# Surrogate-model predictions

- Na3Fe4HO7 (space group P-1): ML-HSE predicted bandgap 3.15 eV
- TlZn8Te6Se3 (space group P1): ML-HSE predicted bandgap 0.67 eV
- Rb2LaTh5O11N (space group Pm): ML-HSE predicted bandgap 3.71 eV
- SnOS (space group P213): ML-HSE predicted bandgap 2.02 eV
- TaHTeS (space group R3m): ML-HSE predicted bandgap 1.87 eV
- KBaScWO6 (space group P42/mmc): ML-DD-RSH-CAM predicted bandgap 4.80 eV
- Mn3HF5 (space group Cmmm): ML-HSE predicted bandgap 4.21 eV
- Y7InTa8O8N16 (space group Cm): ML-HSE predicted bandgap 2.41 eV
- Y2(AsO4)(NbO4) (space group I-4m2): ML-DD-r²SCANH with spin-orbit coupling predicted bandgap 7.09 eV
- C20H40CuBr6O8 (space group P-1): ML-HSE predicted bandgap 2.90 eV
- SrCdHf2O6 (space group Pmn21): ML-DD-r²SCANH with spin-orbit coupling predicted bandgap 5.70 eV
- Ba3LaH9 (space group P3m1): ML-HSE predicted bandgap 2.63 eV
- K2SrBe2Cl8 (space group R-3m): ML-DD-r²SCANH with spin-orbit coupling predicted bandgap 9.20 eV
- YTi2AlC2N2 (space group R3m): ML-HSE predicted bandgap 0.07 eV
- Si8H8Ag2N6O11Zn (space group P-1): ML-HSE predicted bandgap 4.49 eV
- indium phosphite (space group P63/m): ML-HSE predicted bandgap 6.49 eV
- La9Y3As10P2 (space group C2/m): ML-HSE predicted bandgap 0.00 eV
- HfCd8Mg7Si16P32 (space group I-4): ML-HSE predicted bandgap 0.98 eV
- In2CuHgF10 (space group P-1): ML-HSE predicted bandgap 4.09 eV
- Hg4TeS3 (space group R3m): ML-GW (G0W0@HSE06) predicted bandgap 0.14 eV
- Zr4H9BeCl3N2O (space group P21/c): ML-HSE predicted bandgap 1.34 eV
- C12H10Br4B2Hf4 (space group P-1): ML-HSE predicted bandgap 2.36 eV
- ScLa5BiAl5TeS17 (space group P1): ML-HSE predicted bandgap 2.94 eV
- RaAc2BeTe5 (space group I4/mcm): ML-HSE predicted bandgap 1.39 eV
- Sr2ZnSeO6 (space group P21/c): ML-HSE predicted bandgap 2.64 eV
- Zn12Ti23PtO60 (space group Cm): ML-HSE predicted bandgap 3.55 eV
- Rb2PbTe3O12 (space group Pc): ML-HSE predicted bandgap 2.32 eV
- Na2MnIn2O6 (space group Cmcm): ML-DD-RSH-CAM with spin-orbit coupling predicted bandgap 4.96 eV
- Ge2H6BF4N5 (space group P-1): ML-HSE predicted bandgap 5.32 eV
- CaHf5Re2O18 (space group P2/c): ML-G0W0 with spin-orbit coupling predicted bandgap 3.72 eV
- CsGaSb2 (space group P42/mnm): ML-HSE predicted bandgap 0.93 eV
- Ca(ClO4)2 (space group P-3): ML-HSE predicted bandgap 8.15 eV